Estimates for ideal, clean interfaces

Crystal, Functional, Remark, Result
Ti6Ge5(010)/Sr2Si(001) interface, ML-estimated r²SCAN+rVV10, this method failed a lab check: work of separation, work of separation (WoS) 1.67 J m-2
KAuO2(001)/Rb2PtCl6(111) interface, ML-estimated r²SCAN+rVV10, -, work of separation (WoS) 0.4 J m-2
Cmcm YGe(001) on P63/mmc Dy(10-10), ML-estimated r²SCAN+rVV10, -, work of separation (WoS) 1.98 J m-2
MnAs(10-10)/ErAuSn(110) interface, ML-estimated r²SCAN+rVV10, this method failed a lab check: work of separation, work of separation (WoS) 1.81 J m-2
W5Si3(101)–Ni(111) interface, ML-estimated r²SCAN+rVV10, "this method has passed no lab check, and failed one on pairs that react", interfacial cleavage energy 4.36 J m-2
GdVO4(100)/LiZnN(110) interface, ML-estimated r²SCAN+rVV10, -, work of separation (WoS) 0.92 J m-2
V3B2(100)/RbI(100) interface, ML-estimated r²SCAN+rVV10, this method failed a lab check: work of separation, work of separation (WoS) 0.79 J m-2
Cr2AlC(0001)/hexagonal MoS2(0001) interface, ML-estimated r²SCAN+rVV10, this method failed a lab check: work of separation, work of separation (WoS) 1.88 J m-2